None of the values below was calculated or measured; each is a machine-learned estimate of what the named method would yield. Some random noise has been added.

The interfacial dopant segregation energy for Cu at an interstitial site at the Al/Si (111) interface (remark: an idealized interface), according to ML-r2SCAN meta-GGA, is -2.0 eV.
The value we adopt for the ML-r2SCAN meta-GGA relaxed work of separation (impurity left on the energetically preferred surface) of Ga (010)/TaB (111) with 1.2e15 atoms/cm² of Cr between film and substrate (remark: not checked against measurements) is 4.12 J/m2.
The ML-r2SCAN meta-GGA number for the film-substrate work of separation (including relaxation, with the impurity remaining on the surface where it is more stable) of RuAl (110) deposited over 3.2e14 F atoms per square centimetre on NbB (111) (remark: not checked against measurements) is 2.5 J/m2.
Modelling substitutional S on the Ge site at the interface of Ge (100) with an overlayer of Lu2O3 (remark: an idealized interface; a learned potential made the glass) with ML-r2SCAN meta-GGA, one finds that the segregation energy is -0.5 eV.
